Predictions of a model fitted to DFT for known or invented materials:

ML-r²SCAN+rVV10 gives glassy Ge7Sb6Te87 (remark: a learned potential made the glass) a density of 5.70 g/cm³. ML-r2SCAN gives La2H2TeS (space group P-3m1) an electronic permittivity of 7.42. ML-r2SCAN gives the (130) facet of yttrium indium nitride (Y2InN3) (space group #71) an ionization energy of 3.70 eV. ML-r2SCAN gives Ta2CoH7Pd (space group Pmm2) a shear modulus of 59 GPa.